At the ML-DFT-r2SCAN level, the (001) surface of Ca2TiZrO6 (P21/c) shows a surface energy of 1.24 J/m2.
According to ML-DFT-r2SCAN, a (110) slab of Co₂₀Nb₃B₆ (cobalt niobium boride) (Fm3̄m) has a surface energy of 2.87 J/m2.
At the ML-DFT-r2SCAN level, a (001) slab of Hf-Zn-Rh-W compound Hf₆Zn₅Rh₇W₄ (P4/mmm) shows a surface energy of 1.55 J/m2.
At the ML-r2SCAN+rVV10 level, the (101) surface of Bi2O2(GaO3) (Cmc21) shows a surface energy of 0.75 J/m2.
At the ML-DFT-r2SCAN level, a (210) slab of TaGa₂Ge₂ (tantalum gallium germanide) (Pnma) shows a surface energy of 0.90 J/m2.
At the ML-r2SCAN+rVV10 level, the Ba₃TeO₆ (213̄1) surface (R3̄) shows a surface energy of 0.95 J/m2.
According to ML-DFT-r2SCAN, the ordered Ta₀.₂₅Nb₀.₇₅C (110) surface (Pm3̄m) has a surface energy of 2.41 J/m2.
According to ML-DFT-r2SCAN, the ordered Ti₂Ga₀.₅Al₀.₅ (100) surface (C2/m) has a surface energy of 1.96 J/m2.
At the ML-DFT-r2SCAN level, a (100) slab of Y-Mg-Zr compound YMg₁₄Zr (Pm) shows a surface energy of 0.81 J/m2.
According to ML-DFT-r2SCAN, a (111) slab of CaLaIr₄Si₄ (calcium lanthanum iridium silicide) (P4/mmm) has a surface energy of 1.73 J/m2.
At the ML-DFT-r2SCAN level, a (010) slab of CaMg₂MoN₄ (calcium magnesium molybdenum nitride) (Pmn2₁) shows a surface energy of 1.08 J/m2.
According to ML-DFT-r2SCAN, a (102) slab of ScB₁₂ (scandium boride) (I4̄2m) has a surface energy of 2.63 J/m2.
According to ML-DFT-r2SCAN, the B₁₆As₈P₇N (121) surface (I4̄) has a surface energy of 1.80 J/m2.
According to ML-DFT-r2SCAN, the (100) surface of MgCuIn (F-43m) has a surface energy of 1.02 J/m2.
At the ML-DFT-r2SCAN level, a (0001) slab of Rh-Al compound Rh₅Al₃ (R3̄m) shows a surface energy of 2.04 J/m2.
According to ML-DFT-r2SCAN, a (001) slab of LaFeSi (lanthanum iron silicide) (P4/nmm) has a surface energy of 0.43 J/m2.